Estimates, from a fitted model

# ML-estimated unit-cell parameter c [nm]
Co1.9Fe0.1GeC (P63/mmc) 0.75
Cr0.5Ga1.5O3 (R-3c) 1.46
AgSmGe (P6_3mc) 0.465
HfLaGe (P4/nmm) 0.94
CdV5K4BrO15 (P4) 0.62
VBaNdO5 (P3_221) 0.75
HfGe3 (I4/mmm) 1.00
Ga2ZrEr2Ba5O13 (P6_3/mmc) 1.31
CaIn2S2 (I4/mmm) 1.75
Fe4LuBaO7 (P31c) 1.03
GaMnSr2SeO3 (P4/nmm) 1.50
PdLiK2F5 (P4/mbm) 0.63
Nd0.75Sm0.25Cu1.06As2 (P4/nmm) 0.99
In4Ge2S3O7 (I41/amd) 1.02
TbNaSe2 (R-3m) 2.12
Cs2MgP4H2C4O (P6_1) 1.06
Sr2NiPb2S6O (P-421m) 0.63
Rb2ZrSi3O9 (P63/m) 0.96
Mg13SmTb4 (P4/mnc) 0.89
TbPt0.074Ni0.666Bi1.9 (P4/nmm) 0.98
AlCa3K3P4 (P6_3mc) 0.73
Pb3PdSm5 (P6_3/mcm) 0.65
DyGe2Rh2 (P4/mbm) 0.87
AgPF6 (R-3) 1.19